Compound & Space group & Method & S-wave velocity V_S [km/s] \\
\hline
YAcNpO6 & P-31c & ML-r²SCAN & 2.48 \\